SrCa2Sn2Ge8 (space group P1) / ML-r2SCAN / lowest-energy plasmon 13.9 eV
MgZr5Ti4 (space group P4/mmm) / ML-r2SCAN / lowest-energy plasmon 15.0 eV
Cr3Hg (space group Pm-3n) / ML-r2SCAN / lowest-energy plasmon 12.9 eV
Ag6Sn3Bi9Pd4Se14 (space group I4/mmm) / ML-r²SCAN+rVV10 / lowest-energy plasmon 15.9 eV
Ag2Ga8Ge (space group Cmmm) / ML-r2SCAN / lowest-energy plasmon 13.4 eV
Ge2MnIn (space group Fm-3m) / ML-r2SCAN / lowest-energy plasmon 14.7 eV
In5Ag12Te50Os8 (space group P63/mmc) / ML-r2SCAN / lowest-energy plasmon 16.1 eV
LaHfAg3 (space group Cmcm) / ML-r2SCAN / lowest-energy plasmon 11.1 eV
YMgPt2Pd2 (space group P-3m1) / ML-r2SCAN / lowest-energy plasmon 11.1 eV
La6RuAu2 (space group P21/c) / ML-r2SCAN / lowest-energy plasmon 10.7 eV
InFeGe3SbAu2 (space group R-3) / ML-r2SCAN / lowest-energy plasmon 14.5 eV
NbTcBe4 (space group F-43m) / ML-r2SCAN / lowest-energy plasmon 20.0 eV
Pd3Co (space group R-3m) / ML-r2SCAN / lowest-energy plasmon 9.1 eV
Sr4Pd3Si (space group Pmm2) / ML-r2SCAN / lowest-energy plasmon 7.7 eV
Mn3Co (space group Pmma) / ML-r2SCAN / lowest-energy plasmon 14.1 eV
Y2AuGa3 (space group P3m1) / ML-r2SCAN / lowest-energy plasmon 13.7 eV
Pt3Sn2S2 (space group I213) / ML-r2SCAN / lowest-energy plasmon 17.3 eV
Co3Ag4Ga2 (space group C2/m) / ML-r2SCAN / lowest-energy plasmon 11.8 eV
Rb2MgMn6S11 (space group Cm) / ML-r2SCAN / lowest-energy plasmon 14.8 eV
Ni2PdAl2 (space group Pmc21) / ML-r2SCAN / lowest-energy plasmon 17.8 eV
YPdAgAu (space group F-43m) / ML-r2SCAN / lowest-energy plasmon 10.9 eV
Er4CuS3 (space group Pm-3m) / ML-r2SCAN / lowest-energy plasmon 15.3 eV
Ni2Zn3Si (space group Fmmm) / ML-r2SCAN / lowest-energy plasmon 16.3 eV
Sr4Au3Zn (space group Pmm2) / ML-r2SCAN / lowest-energy plasmon 7.6 eV
Bi2Cd2Te (space group P-6m2) / ML-r2SCAN / lowest-energy plasmon 11.9 eV
Mn8In2Ga2CuAg (space group P2/m) / ML-r2SCAN / lowest-energy plasmon 13.8 eV
ZrSnAl (space group P63/mmc) / ML-r2SCAN / lowest-energy plasmon 15.7 eV
Ba2CoPtSn4 (space group Amm2) / ML-r2SCAN / lowest-energy plasmon 11.6 eV
Ba3La3ScGa3Te10 (space group R-3m) / ML-r²SCAN+rVV10 / lowest-energy plasmon 12.3 eV
Mg3Sc3SiRh5 (space group Cmm2) / ML-r2SCAN / lowest-energy plasmon 13.1 eV
Ta4Ge (space group I-4) / ML-r2SCAN / lowest-energy plasmon 21.7 eV
La3PdIn (space group Pm-3m) / ML-r2SCAN / lowest-energy plasmon 10.6 eV